AuTc on top of a-HfO2 by ML-r2SCAN (remark: a learned potential made the glass; this method failed a lab check) -> effective workfunction Φ_eff 4.56 eV
largely disordered Mg3Os on top of a-Al2O3, interfacial oxygen 2 nm⁻² by ML-r2SCAN (remark: a learned potential made the glass; this method failed a lab check) -> effective workfunction Φ_eff 3.31 eV